Output of a DFT surrogate for real and hypothetical materials (not simulated directly):

We ran ML-r2SCAN with HSE06's shift on amorphous Ge0.38Te0.34In0.28 (remark: a learned potential made the glass; this method failed a lab check) and found that its predicted Tauc gap energy E_T is 0.27 eV.